These calculated values have been blurred a little, so none is exact.

If approximate hybrid DFT (HSE06) is used for interstitial palladium diffusion in garnet Y₃Al₅O₁₂ (Ia-3d, no. 230, charge state +2), the resulting migration barrier (in all three dimensions) is about 0.6 eV.
For the migration barrier (within the (0 0 1) plane) of migration of the S_{O}–V_{O} pair in wurtzite BeO (P6₃mc, no. 186, charge state +2), approximate DFT (r2SCAN) yields about 2.5 eV.
When interstitial carbon diffusion in ZnO (charge state +2) is treated with approximate DFT (r2SCAN), the migration barrier (within the (0 0 1) plane) is 1.20 eV.
For Pd migration by the interstitial mechanism in LiTaO3 (R3c, rhombohedral, charge 0) (remark: In r2SCAN a form with the displaced host atom further from the guest, or the host further rearranged, lies up to 0.4 eV below the lowest compact form), we find the approximate DFT (r2SCAN) migration barrier (within the (0 0 1) plane) to be 0.10 eV.
